trigonal Br6MgTh in No. 162 / ML-HSE / estimated electronic band gap: 4.71 eV
rhombohedral S19Sn7TeW3 in No. 160 / ML-HSE / estimated electronic band gap: 0.74 eV
Ba4BiS2 in Cmcm / ML-HSE / estimated electronic band gap: 0.00 eV
K2PdCdO4 in P2/m / ML-HSE / estimated electronic band gap: 2.00 eV
orthorhombic S42Se9Ta18Ti7 in No. 36 / ML-HSE / estimated electronic band gap: 0.00 eV
GaAl3Se6 in R3 / ML-HSE / estimated electronic band gap: 1.66 eV
cubic Ba2O6SrW in No. 225 / ML-HSE / estimated electronic band gap: 4.27 eV
InPb3I5Cl4 in P-3 / ML-DD-RSH-CAM with spin-orbit coupling / estimated electronic band gap: 3.01 eV
trigonal CsIO6Ti in No. 149 / ML-HSE / estimated electronic band gap: 3.63 eV
orthorhombic CuFeO4Sb in No. 74 / ML-HSE / estimated electronic band gap: 0.50 eV
Cs6Na2SiHgTe19 in I-4 / ML-HSE / estimated electronic band gap: 1.42 eV
monoclinic Li3STe in No. 11 / ML-HSE / estimated electronic band gap: 0.95 eV
Ge3SSe2 in Pnma / ML-HSE / estimated electronic band gap: 1.36 eV
monoclinic GeNd4Te3 in No. 13 / ML-HSE (remark: 4f levels left out) / estimated electronic band gap: 0.00 eV
orthorhombic AlCuHgS3 in No. 17 / ML-HSE / estimated electronic band gap: 1.56 eV
monoclinic Be3CInN7Si2 in No. 4 / ML-HSE / estimated electronic band gap: 4.94 eV
LuAg3Br6 in R-3 / ML-HSE / estimated electronic band gap: 3.55 eV
rhombohedral AlS3Si in No. 148 / ML-HSE / estimated electronic band gap: 3.30 eV
hexagonal barium aluminum oxide (BaAl2O4) in No. 182 / ML-HSE / estimated electronic band gap: 5.58 eV
orthorhombic zirconyl oxalate (ZrO(C2O4)) in No. 66 / ML-HSE / estimated electronic band gap: 4.07 eV
orthorhombic CdInLiTe5 in No. 33 / ML-HSE / estimated electronic band gap: 1.57 eV
triclinic C5H7I3N2 in No. 2 / ML-HSE / estimated electronic band gap: 2.26 eV
triclinic O14Ta6Ti3 in No. 2 / ML-HSE / estimated electronic band gap: 0.81 eV
trigonal PtSe2Th in No. 156 / ML-HSE / estimated electronic band gap: 0.67 eV